These calculated values have been blurred a little, so none is exact

monoclinic ZrO2 [P21/c], Ti on Zr's site next to a vacancy of Zr by approximate DFT-HSE06 (remark: the host may rearrange around Ti_Zr–v_Zr(0); the host may rearrange around Ti_Zr–v_Zr(-2); Ti_Zr–v_Zr can rearrange into a lower defect) -> E_CBM - E(0/2-) 3.79 eV
monoclinic HfO2 [P21/c], interstitial N next to interstitial N by approximate DFT-HSE06 -> E_CBM - E(0/1-) 2.16 eV